Estimated by a model fitted to DFT

film of InS(100) on Ge(110)
functional: ML-r2SCAN+rVV10
W_sep: 1.1 J/m2

film of NdTe(100) on LaRh(010)
functional: ML-r2SCAN+rVV10
W_sep: 1 J/m2

film of CuAl2(110) on InP(111)B
functional: ML-r2SCAN+rVV10
remark: this method failed a lab check: work of separation
W_sep: 1.6 J/m2

film of Cu2CdSnTe4(001) on cubic GaN(100)
functional: ML-r2SCAN+rVV10
W_sep: 2.3 J/m2

film of ZrGe(001) on SrMg(110)
functional: ML-r2SCAN+rVV10
W_sep: 1.6 J/m2

film of TaN(10-10) [P-6m2] on Ni2Ge(100)
functional: ML-r2SCAN+rVV10
W_sep: 1.6 J/m2

film of BaF2(110) on CeO2(110)
functional: ML-r2SCAN+rVV10
W_sep: 0.8 J/m2

film of Ti2InN(0001) on Sr2NI(0001)
functional: ML-r2SCAN+rVV10
remark: this method failed a lab check: work of separation
W_sep: 0.7 J/m2